Machine-learning estimates, not calculations

formula & case & theory & binding energy (positive if they attract) (between neutral defects) [eV] \\
\hline
monoclinic hafnium oxide & aluminum–arsenic defect pair (AlHf–AsO) & ML-estimated hybrid DFT (HSE06) & 3.32 \\